A fitted model's guesses for real and hypothetical materials.

Calculations on the mercury lithium nickel fluoride HgLiNiF6 (P1) with ML-r²SCAN+U yield an electron effective mass of 6.4 m_e.

With ML-r2SCAN meta-GGA, we obtain for BaSi2O5 (Cmce) an electron effective mass of 0.47 m_e.